Within ML-r²SCAN and HSE06, Ba3InCrIrO9 [P63mc] is found to have a longitudinal piezoelectric e constant maximised over direction of 0.37 C/m². Within ML-DFT (r2SCAN), Li3ZrCu [C2/m] is found to have a T_MFA of 126 K. BaBeGaF7 [P21/c] was studied in ML-r²SCAN shifted to the HSE06 gap, where its direct-transition absorption onset at α = 10 × 10⁴ cm⁻¹ equals 9.88 eV. the Rh-Cu compound Rh3Cu5 [#65] was studied in ML-DFT (r2SCAN), where its Young's modulus equals 175 GPa. I41md TaP(001) on P213 CoSi(110) was studied in ML-r²SCAN+rVV10, where its work function difference (TaP minus CoSi) equals -0.65 eV. Ni8Cd3VTe12 [I4/mmm] was studied in ML-r²SCAN+rVV10, where its magnetic energy difference ΔE = E_other − EFM (lowest-energy other order) equals -4 meV per magnetic atom. Within ML-r²SCAN+rVV10 shifted to the HSE06 gap, Sr2RuCl8 [P-1] is found to have a static refractive index n(0) of 2.00. Within ML-DFT (r2SCAN), Be2CoO7SSr5 [#2] (T/K = 300) is found to have a lattice thermal conductivity κL for 100 nm grains of 2.00 W/mK.